amorphous La41Hf25Ca24In10 oxide
functional: ML-r2SCAN+rVV10
remark: a learned potential made the glass
formation energy: -3.43 eV/atom

BiOCl monolayer supported on Mg(10-10)
functional: ML-r2SCAN+rVV10
Wad (unrelaxed): 0.46 J m-2

Li6Y3Np3TiO20 (space group C2/c)
functional: ML-DFT-HSE06
predicted Eg: 2.74 eV

tetragonal SrGa4(112)/cubic PbTiO3(100)
functional: ML-r2SCAN+rVV10 with HSE06 band edges
remark: this method failed a lab check
Schottky barrier height for electrons: 0.15 eV

FeSb on amorphous Al2O3 with 4.5 O/nm² between them
functional: ML-DFT-r2SCAN
remark: a learned potential made the glass
W_sep (unrelaxed): 1.44 J m-2

Ir2Tl2OsO6 (space group P21/c)
functional: ML-DFT-HSE06
predicted Eg: 0.13 eV

monolayer Bi2Te3 on Cd(0001)
functional: ML-r2SCAN+rVV10
Wad (unrelaxed): 0.47 J m-2

Y5Zr3Ru10Rh2(30-31) (space group P-6m2)
functional: ML-r2SCAN+U
surface energy σ: 2.09 J m-2